Surrogate-model predictions

| formula | symmetry | system | functional | remark | result |
|---|---|---|---|---|---|
| HfZrO4 | Pc | Be replacing a Zr atom beside substitutional Al on the Hf sublattice, an ordered alloy | surrogate HSE06 | - | binding energy (positive if they attract) (Al_Hf(0) + Be_Zr(+1) → Al_Hf–Be_Zr(+1)) 1.28 eV |
| alpha-Al2O3 | - | Ti atom occupying an Al site beside a Ta atom occupying an Al site | ML-HSE06 | shallow levels aren't counted | thermodynamic charge transition level (-2/-3) from the valence band 7.82 eV |